ML-r²SCAN predicts that the crystalline Ta$_{3}$Mo/HfSiO$_{4}$ interface, with 7 interfacial O atoms per nm² (remark: a learned potential made the glass; this method failed a lab check) has an effective work function of 4.38 eV.
ML-r2SCAN+rVV10 with HSE06 band edges predicts that cubic BeS(110) on an orthorhombic Ag$_{2}$SeO$_{4}$(011) substrate has a valence offset (film less substrate) of 0.65 eV.